* GaLaP2 (space group No. 15): ML-HSE06 (remark: without LO-TO splitting) highest Γ-point phonon frequency 370 cm^-1
* CoIBr (space group No. 9): ML-r2SCAN+U+rVV10 (remark: without LO-TO splitting) highest Γ-point phonon frequency 225 cm^-1
* AuCsO2 (space group No. 1): ML-r²SCAN (remark: without LO-TO splitting) highest Γ-point phonon frequency 643 cm^-1
* Si6Ni3O17 (space group No. 25): ML-r²SCAN (remark: without LO-TO splitting) highest Γ-point phonon frequency 1224 cm^-1
* Nd3NS3 (space group No. 62): ML-r²SCAN (remark: without LO-TO splitting) highest Γ-point phonon frequency 561 cm^-1
* GaAsS3 (space group No. 12): ML-r2SCAN+rVV10 (remark: without LO-TO splitting) highest Γ-point phonon frequency 413 cm^-1
* V2Al4O11 (space group No. 2): ML-r²SCAN (remark: without LO-TO splitting) highest Γ-point phonon frequency 1052 cm^-1
* AuBeInSe2 (space group No. 67): ML-r2SCAN+rVV10 (remark: without LO-TO splitting) highest Γ-point phonon frequency 554 cm^-1
* C6H10O3 (space group No. 145): ML-r2SCAN+rVV10 (remark: without LO-TO splitting) highest Γ-point phonon frequency 3090 cm^-1
* Cu3TlLa4Sr4S12 (space group No. 2): ML-r²SCAN (remark: without LO-TO splitting) highest Γ-point phonon frequency 307 cm^-1
* Ca16AlV15O48 (space group P-1): ML-r2SCAN+U (remark: without LO-TO splitting) highest Γ-point phonon frequency 810 cm^-1
* Mg4SiP4 (space group No. 137): ML-r²SCAN (remark: without LO-TO splitting) highest Γ-point phonon frequency 474 cm^-1
* Ti2Ta2O9 (space group Cc): ML-r²SCAN (remark: without LO-TO splitting) highest Γ-point phonon frequency 931 cm^-1
* AlLaSe2 (space group No. 6): ML-r2SCAN+rVV10 (remark: without LO-TO splitting) highest Γ-point phonon frequency 338 cm^-1
* Ti8Ga2GeO21 (space group P21/c): ML-r²SCAN (remark: without LO-TO splitting) highest Γ-point phonon frequency 824 cm^-1
* TmGd7O12 (space group No. 9): ML-r²SCAN (remark: without LO-TO splitting) highest Γ-point phonon frequency 574 cm^-1
* PdO (space group P-62m): ML-r²SCAN (remark: without LO-TO splitting) highest Γ-point phonon frequency 607 cm^-1
* Ga4La2Ba6O15 (space group No. 9): ML-r²SCAN (remark: without LO-TO splitting) highest Γ-point phonon frequency 719 cm^-1
* Rh2Ba (space group No. 227): ML-r²SCAN (remark: without LO-TO splitting) highest Γ-point phonon frequency 185 cm^-1
* FeCoNiCuO4 (space group No. 11): ML-r2SCAN+U (remark: without LO-TO splitting) highest Γ-point phonon frequency 649 cm^-1
* VCeNa2Cl8 (space group No. 10): ML-r2SCAN+U+rVV10 (remark: without LO-TO splitting) highest Γ-point phonon frequency 309 cm^-1
* Ga3Nb3Na18Ge7 (space group No. 12): ML-r²SCAN (remark: without LO-TO splitting) highest Γ-point phonon frequency 319 cm^-1
* W2ScCsO8 (space group No. 13): ML-HSE06 (remark: without LO-TO splitting) highest Γ-point phonon frequency 975 cm^-1
* V2MnRb2O7 (space group No. 113): ML-r2SCAN+U (remark: without LO-TO splitting) highest Γ-point phonon frequency 944 cm^-1
* Tl2RbF8 (space group No. 12): ML-r²SCAN (remark: without LO-TO splitting) highest Γ-point phonon frequency 512 cm^-1
* Sb(N3)3 (antimony triazide) (space group No. 2): ML-r²SCAN (remark: without LO-TO splitting) highest Γ-point phonon frequency 2262 cm^-1
* BiCl3 (space group C2/m): ML-r2SCAN+rVV10 (remark: without LO-TO splitting) highest Γ-point phonon frequency 255 cm^-1
* DySbO4 (space group No. 2): ML-r²SCAN (remark: without LO-TO splitting) highest Γ-point phonon frequency 775 cm^-1
* Cu2MgSnS4 (copper magnesium tin sulfide) (space group No. 6): ML-r2SCAN+rVV10 (remark: without LO-TO splitting) highest Γ-point phonon frequency 390 cm^-1
* In4Nb4Mg4CaSr3O24 (space group No. 9): ML-r²SCAN (remark: without LO-TO splitting) highest Γ-point phonon frequency 810 cm^-1
* β-sodium gallate: ML-r²SCAN (remark: without LO-TO splitting) highest Γ-point phonon frequency 722 cm^-1
* CoK2SiO4 (space group No. 29): ML-r2SCAN+U (remark: without LO-TO splitting) highest Γ-point phonon frequency 997 cm^-1